About these data: all values are estimated by a machine-learned model of the named method and are neither calculated nor measured. Some random noise has been added.

Note that the ML-predicted HSE06 total binding energy (energy released on assembling the neutral cluster from isolated neutral defects) for a vacancy with four Sb on neighbouring lattice sites in silicon is 6.1 eV.
For one As atom in place of a host Ge atom sitting between the Pt2Ga3 film and the Ge(001) surface (remark: an idealized interface), the interfacial dopant segregation energy at the ML-predicted r2SCAN level of theory is about -1.0 eV.
The ML-predicted r2SCAN+rVV10 value of the relaxed separation energy per unit area for an overlayer of Ir(111) on B-ended VB2(0001) (aluminium diboride structure) with O at an areal density of 11.1 nm^-2 at the buried interface (remark: this method has passed no lab check, and failed one on pairs that react) is 0.8 J/m2.
With ML-predicted r2SCAN, the minimum segregation energy (interface minus semiconductor interior, at the most favourable site) for an interface between Ir2Si (Co2Si type) and SiGe(110) containing the Sn-on-Si substitution (remark: an idealized interface) is -0.1 eV.
If you need the interstitial-to-cluster binding energy for a dopant-vacancy complex of composition Sb3V in Si (Fd-3m) after capturing the Pt_i defect (remark: all defects neutral), ML-predicted HSE06 gives 2.5 eV.
Going by ML-predicted HSE06, the trapping energy (energy released when the neutral cluster binds one more neutral interstitial) for Ag at an interstitial site held at a monovacancy with three Si substituted in its first shell in germanium should be 4.1 eV.
Method: ML-predicted r2SCAN+rVV10; property: relaxed work of adhesion; structure: an interface holding S at a dose of 5.3e14 cm^-2 between Sn(100) and MnP-type PtSi(111) (remark: this method has passed no lab check, and failed one on pairs that react); value: 1.2 J/m².
Going by ML-predicted HSE06, the neutral-interstitial binding energy for interstitial Au bound to the Sn4V cluster in silicon should be 2.5 eV.
The ML-predicted r2SCAN result for the relaxed work of separation (cost per unit area of detaching the film, with the impurity on the more favourable face) of the Bi(0001)/Ti2N(111) (anti-rutile structure) junction incorporating 9.3e14 O atoms per square centimetre (remark: not checked against measurements) is 0.03 J/m².
For the bulk-to-interface transfer energy (dopant energy at the best interface site minus that in the semiconductor) of RhSi on SiGe(001) with a single Sn atom replacing Si at the interface (remark: an idealized interface), ML-predicted r2SCAN yields -0.4 eV.
Going by ML-predicted HSE06, the neutral-state binding energy for the nearest-neighbour pair of In on the B sublattice and the As monovacancy in zinc-blende BAs should be 3.74 eV.
The ML-predicted HSE06 binding energy (drop in energy from two distant neutral defects to one neutral pair) for C on a host lattice site and one Ru atom in place of a host Ge atom side by side in Ge (Fd-3m) is 0.1 eV.
